Estimated by a model fitted to DFT

Compound	Method	Remark	Result
SrIn₂O₄(001)/ε-GaSe(0001)	estimated r2SCAN+rVV10	-	ideal work of separation (W_sep) 0.43 J m⁻²
Fm-3m Pd(110) on P4/mbm Mo3B2(100)	estimated r2SCAN+rVV10	-	ideal work of separation (W_sep) 4.73 J m⁻²
tetragonal YSi₂(001)/PaAs(100)	estimated r2SCAN+rVV10	-	ideal work of separation (W_sep) 1.79 J m⁻²
Pb(001)/rock salt-structured NbN(001)	estimated r2SCAN+rVV10	this method has passed no lab check, and failed one on pairs that react	separation work 0.95 J m⁻²
Ag(111)/YH₂(111)	estimated r2SCAN+rVV10	-	ideal work of separation (W_sep) 1.56 J m⁻²
hexagonal MoTe₂(0001)/UO₂F₂(0001)	estimated r2SCAN+rVV10	-	ideal work of separation (W_sep) 0.19 J m⁻²
Os(0001)/TiO2-terminated cubic perovskite-structured BaTiO₃(001)	estimated r2SCAN+rVV10	this method failed a lab check: a work of adhesion's change between two substrates	separation work 2.12 J m⁻²
NbRh₃(110)/RuO₂(100)	estimated r2SCAN+rVV10	-	ideal work of separation (W_sep) 3.52 J m⁻²
YRh₂(100)/WS₂(0001)	estimated r2SCAN+rVV10	this method failed a lab check: work of separation	ideal work of separation (W_sep) 1.32 J m⁻²
I4/mmm ZrAl3(001) on Pm-3m RuAl(100)	estimated r2SCAN+rVV10	-	ideal work of separation (W_sep) 6.03 J m⁻²
Hf(0001)/C40-structured TaSi₂(101̄1)	estimated r2SCAN+rVV10	this method has passed no lab check, and failed one on pairs that react	separation work 3.92 J m⁻²
ZrRh₃(111)/La₁₀Si₈O₃(101̄0)	estimated r2SCAN+rVV10	-	ideal work of separation (W_sep) 3.31 J m⁻²
PdAs₂(110)/TiPtGe(100)	estimated r2SCAN+rVV10	this method failed a lab check: work of separation	ideal work of separation (W_sep) 2.16 J m⁻²
Sr₄As₂O(001)/Ca₃PN(100)	estimated r2SCAN+rVV10	-	ideal work of separation (W_sep) 0.94 J m⁻²
Mo₃Al₂C(110)/ZnGeAs₂(110)	estimated r2SCAN+rVV10	this method failed a lab check: work of separation	ideal work of separation (W_sep) 2.17 J m⁻²
Cu(111)/Cu₂GeS₃(010)	estimated r2SCAN+rVV10	this method failed a lab check: work of separation	ideal work of separation (W_sep) 1.59 J m⁻²